Estimates, from a fitted model

Columns: ML-estimated rigidity [gigapascals]; ML-estimated formation enthalpy [eV per atom]; ML-estimated elastic modulus [GPa]; ML-estimated melting temperature T_m [kelvin]; ML-estimated Debye temperature θ_D [K]
Ce5Si3: 29.2, -0.72, 74, 1600, 222
CuGa3Ta2Se2: 48.5, -0.48, 124, 1300, 270
SiC0.92H0.08: 157, -0.29, 365, 2400, 1014
Tb0.96Hg0.04: 22.3, -0.10, 56, 1500, 169
IrTaV: 109, -0.42, 288, 2300, 325
Be2MoO4: 98, -2.58, 251, 1800, 712
TaBr: 16.2, -0.63, 43.0, 1200, 148
EuSe3 (P-421m): 21.9, -1.23, 54, 1100, 195
Ho2Mn3Al6C9: 113, -0.39, 268, 2000, 609
CdFe: 40.1, 0.15, 108, 1200, 277
Al0.3Pb0.7 (I4/mmm): 13.8, 0.02, 38.9, 590, 132
LaAl0.83Ni4.17: 55, -0.44, 149, 1500, 366
TaC0.873N0.097: 208, -0.76, 495, 3600, 550
GePdIn: 35.6, -0.42, 99, 890, 243
Ce0.9Bi0.1Co1.85As2: 60, -0.76, 153, 1500, 314
Tb2Al2Fe4Si5: 86, -0.57, 217, 1600, 489
Ti3AlB: 92, -0.53, 229, 1900, 587
Ta4RuB3: 183, -0.71, 445, 3000, 482
AgCo2Ni: 56, 0.15, 153, 1400, 337
As0.95P0.05: 23.8, 0.01, 59, 790, 245
RbCeF5: 13.8, -3.72, 35.6, 830, 221
Co3N: 78, 0.03, 207, 1300, 429
TaNb3Ga2Ru2O16: 78, -2.37, 210, 1700, 499
Ti2Sn3C2N3: 52, -0.46, 133, 1300, 334